Values estimated by a neural network for possibly hypothetical materials (not first-principles results):

Zn2Al3BTe4Se4 in No. 1
functional: ML-DFT (r2SCAN)
low-frequency dielectric constant: 9

CrI2Br in No. 12
functional: ML-r²SCAN+U+rVV10 and PBEsol+U
low-frequency dielectric constant: 8

BiLi6NaO6 in No. 166
functional: ML-DFT (r2SCAN)
low-frequency dielectric constant: 9

ThGe7O16 in No. 8
functional: ML-DFT (r2SCAN)
low-frequency dielectric constant: 11

Ga5Hg4KSe6S6 in No. 1
functional: ML-r²SCAN+rVV10
low-frequency dielectric constant: 14

Sn2CaO5 in No. 15
functional: ML-DFT (r2SCAN)
low-frequency dielectric constant: 13

Li4AlFe3Mn4O16 in No. 6
functional: ML-r²SCAN+U, with HSE06's ε∞
low-frequency dielectric constant: 14

FeBaSi4O10 in No. 62
functional: ML-r²SCAN+U and HSE06
low-frequency dielectric constant: 7

CaMg2S3 in P-1
functional: ML-r²SCAN+rVV10
low-frequency dielectric constant: 14

AlBaF5 in No. 15
functional: ML-r²SCAN+U and HSE06
low-frequency dielectric constant: 7

TiLaSbO6 in No. 10
functional: ML-r²SCAN, with HSE06's ε∞
low-frequency dielectric constant: 21

Tc2Pu2Ba5O13 in No. 121
functional: ML-r²SCAN and HSE06
low-frequency dielectric constant: 23